Predictions of a model fitted to DFT (not simulated directly):

compound, space group, theory, ε_2^inter(2 eV)
YSi2, I41/amd, ML-DFT-r2SCAN, 20.0
Ni₅MnSe, P4/mmm, ML-DFT-r2SCAN, 25.1
Al₈Ni₄Ca, I4/mmm, ML-DFT-r2SCAN, 16.0
SnMg₂Zn, P4/mmm, ML-DFT-r2SCAN, 29.4
Y3Pt2Au, P21/m, ML-DFT-r2SCAN, 12.7
Y₄HfN₆, R3̄, ML-DFT-r2SCAN, 1.80
PdCuHfMg, P4mm, ML-DFT-r2SCAN, 11.3
Ga₂Nd, Imma, ML-DFT-r2SCAN, 19.6
MnSe₂Pt, I4/mmm, ML-DFT-r2SCAN, 16.1
SrZn₂In₂SiNi₁₂, P2, ML-DFT-r2SCAN, 17.4
Cu₄Pd₂Ba, I4/mmm, ML-DFT-r2SCAN, 14.9
Ir₄Ag₂NiSc₆Ca₂, P3̄m1, ML-DFT-r2SCAN, 13.8
CoGeMoSe₆, P2₁/c, ML-r²SCAN+rVV10, 10.6
Ta₃Y, P6₃/mmc, ML-DFT-r2SCAN, 19.7
Pt₂MoTi₅, I4/mmm, ML-DFT-r2SCAN, 30.4
AlPdYCa, F4̄3m, ML-DFT-r2SCAN, 7.4
Ti₂NiSb₆, P3̄1m, ML-r²SCAN+rVV10, 28.1
AgPt₃Sr₄, P4/mmm, ML-DFT-r2SCAN, 18.9
PdHgBa₂N, Pm, ML-DFT-r2SCAN, 9.1
AlIrTa, P6̄2m, ML-DFT-r2SCAN, 24.8
Al₄Ni₃MgCa₂, P4̄m2, ML-DFT-r2SCAN, 11.3
Ga₅Rh₉Sr₄, R3̄m, ML-DFT-r2SCAN, 16.7
Ni₂Fe₄Zn₄Th, Ima2, ML-DFT-r2SCAN, 22.0
AlAgPd₂, Fmmm, ML-DFT-r2SCAN, 12.5
GaRuZr, Cmcm, ML-DFT-r2SCAN, 15.8
Zr2MnP, P4/mmm, ML-DFT-r2SCAN, 21.8
Zn₈Rh₄Sr, I4/mmm, ML-DFT-r2SCAN, 9.9
Ga₃YGd₂La₂Ba, P4/nmm, ML-DFT-r2SCAN, 20.0
Ga₃CaGe, Cm, ML-DFT-r2SCAN, 29.7
Nb₂SnTe₄, P2₁/c, ML-r²SCAN+rVV10, 11.6
Zn₄Bi₃MgBa₂, P4̄m2, ML-DFT-r2SCAN, 21.3
GaAuNiBa, I4̄3m, ML-DFT-r2SCAN, 12.6